Machine-learning estimates, not calculations

Nb (100) (Im-3m) on BaTiO<sub>3</sub> (100) (P4mm)
functional: ML-estimated r2SCAN+rVV10
remark: this method failed a lab check: work of separation
separation work: 2.9 J m-2

LuIr<sub>2</sub> (110) (Fd-3m) on ZrW<sub>2</sub> (110) (Fd-3m)
functional: ML-estimated r2SCAN+rVV10
separation work: 6.2 J m-2

Cmcm YGe(111) on P42/mmc PtS(101)
functional: ML-estimated r2SCAN+rVV10
remark: this method failed a lab check: work of separation
separation work: 2.1 J m-2

NiB (110) (Cmcm) on Ba<sub>3</sub>As<sub>14</sub> (010) (P2<sub>1</sub>/c)
functional: ML-estimated r2SCAN+rVV10
remark: this method failed a lab check: work of separation
separation work: 1.3 J m-2

Fd-3m ZrW2(111) on Fm-3m La(111)
functional: ML-estimated r2SCAN+rVV10
separation work: 3.4 J m-2

Zr<sub>3</sub>AlN (001) (Cmcm) on W (111) (Im-3m)
functional: ML-estimated r2SCAN+rVV10
separation work: 3.9 J m-2

CoSi<sub>2</sub> (110) (Fm-3m) on Tm<sub>2</sub>O<sub>2</sub>S (01-11) (P-3m1)
functional: ML-estimated r2SCAN+rVV10
remark: this method failed a lab check: work of separation
separation work: 1.3 J m-2

Zr<sub>3</sub>Te (110) (I-4) on Mo<sub>3</sub>Si (110) (Pm-3n)
functional: ML-estimated r2SCAN+rVV10
separation work: 4.6 J m-2

Pnma Sb2Se3(100) on P-4m2 AlGaAs2(112) [zincblende (110)]
functional: ML-estimated r2SCAN+rVV10
separation work: 0.4 J m-2

Fe (110) (Im-3m) on Zr<sub>2</sub>Ni (211) (I4/mcm)
functional: ML-estimated r2SCAN+rVV10
separation work: 4.4 J m-2

P4/mmm FePt(001) on Pnnm RuAs2(101)
functional: ML-estimated r2SCAN+rVV10
remark: this method failed a lab check: work of separation
separation work: 3.4 J m-2

CuPd (110) coating on BaF<sub>2</sub> (110)
functional: ML-estimated r2SCAN+rVV10
remark: this method failed a lab check: a work of adhesion's change between two substrates
ideal work of separation (W<sub>sep</sub>): 0.5 J m-2